Calculated results with some random noise added

## HZO [Pc, monoclinic], C_O–Hᵢ, alloy in an ordered configuration
approximate HSE06 results
remark: the host may rearrange around C_O(+4)
binding energy for Fermi energy at mid-gap (energy cost of separating the pair): 0.41 eV

## monoclinic hafnium oxide [P2₁/c, monoclinic], Nb_Hf–Zr_Hf
approximate HSE06 results
binding energy for Nb_Hf⁰ + Zr_Hf⁰ → (Nb_Hf-Zr_Hf)⁰ (energy cost of separating the pair): -0.01 eV